# Approximate values from a learned model for possibly hypothetical materials (not simulated directly)

According to ML-HSE06+SOC, the In<sub>0.125</sub>Al<sub>0.875</sub>Sb/Al<sub>0.75</sub>Ga<sub>0.25</sub>Sb heterojunction on GaSb(001) has an estimated band gap E<sub>g</sub> of In<sub>0.125</sub>Al<sub>0.875</sub>Sb of 1.35 eV.

At the ML-r²SCAN shifted to the HSE06 gap level, Bi<sub>2</sub>Mg<sub>9</sub>Te<sub>6</sub> (space group #5) shows a direct optical absorption coefficient α at λ = 589 nm of 0.2 per μm.